Surrogate-model predictions

Formula & Space group & System & Method & Remark & Result \\
\hline
tetragonal SrTiO3 & I4/mcm & complex of one As atom in place of a host Ti atom and Sc substituting for Ti at nearest-neighbour separation & surrogate HSE06 & shallow levels aren't counted & ε(0/-2) above the valence band maximum 3 eV \\
cubic BN & - & nearest-neighbor pair of substitutional magnesium on the boron sublattice and fluorine on the nitrogen site & estimated HSE06 & shallow levels aren't counted & +1/0 level relative to the VBM 4.16 eV \\
Hf0.5Zr0.5O2 in hafnia's polar orthorhombic form, with Hf and Zr in alternate (001) planes & - & Mg occupying one Zr site immediately neighbouring Ta substituting for Hf & ML-estimated HSE06 & shallow levels aren't counted & location of ε(-3/-5) above the valence band edge 5.38 eV \\
α-quartz SiO2 & - & Hf on Si's site next to S on O's site & ML-predicted HSE06 & shallow levels aren't counted & thermodynamic +4/+3 level above the valence band 0.21 eV \\
2H-MoS2 & - & Re-on-Mo substitution in the first coordination shell of interstitial Cl & ML-predicted HSE06 & shallow levels aren't counted & E(+2/+1) − E_VBM 0.35 eV \\
hafnon, HfSiO4 & - & substitutional Mn on the Si sublattice beside Cl substituting for O & ML-predicted HSE06 & shallow levels aren't counted & location of ε(-1/-2) above the valence band edge 6.17 eV \\
α-Al2O3 & - & strontium at an aluminum site beside nitrogen in place of one oxygen atom & surrogate HSE06 & shallow levels aren't counted & ε(-1/-2) − E_V 4.21 eV \\
α-SnO & P4/nmm & C_Sn-Cu_Sn complex & ML-predicted HSE06 & shallow levels aren't counted & (0/-1) level measured from the valence band maximum 0.51 eV \\